Surrogate-model predictions

beta-Si3N4 (P63/m), extra, interstitial H atom beside As in place of one Si atom; estimated HSE06 (remark: shallow levels aren't counted); transition level for +2/0 relative to the VBM: 2.1 eV